Task: estimate the ML-r2SCAN+rVV10 result for a BaPd(010)/monoclinic Al2O3(100) junction (remark: this method failed a lab check).
Answer: work of separation 0.45 J/m²

Task: estimate the ML-r2SCAN+rVV10 result for P42/mnm SnO2(110) on P63/mmc NbSe2(0001) (remark: this method failed a lab check).
Answer: work of separation 0.37 J/m²

Q: What does ML-r2SCAN+rVV10 give for a VN(100)/NdN(100) junction (remark: this method failed a lab check)?
A: The work of separation is 1.13 J/m².

Q: What does ML-r2SCAN+rVV10 give for P-6m2 TaN(11-20) on R-3 MgTiO3(0001) (remark: this method failed a lab check)?
A: The work of separation is 2.19 J/m².